Task: estimate the ML-r²SCAN result for a Be4B/InAlAs2(110) stack.
Answer: specific interfacial energy 1.41 J m-2

Q: What does ML-r²SCAN give for a VRh3/GaSb(001) stack?
A: The specific interfacial energy is 0.32 J m-2.

Q: What does ML-r²SCAN give for an YNi/SiGe(110) stack?
A: The specific interfacial energy is -1.05 J m-2.

Q: What does ML-r²SCAN give for a LaGe/AlGaSb2(001) stack?
A: The specific interfacial energy is -0.25 J m-2.

Task: estimate the ML-r²SCAN result for a V2AlC/Ge(111) stack.
Answer: specific interfacial energy 0.60 J m-2

Task: estimate the ML-r²SCAN result for a NbS/GaP(001) stack.
Answer: specific interfacial energy 0.41 J m-2

Task: estimate the ML-r²SCAN result for an YC2/BeTe(110) stack.
Answer: specific interfacial energy -0.50 J m-2

Q: What does ML-r²SCAN give for a ZrPt3/ZnO(000-1) stack?
A: The specific interfacial energy is 0.36 J m-2.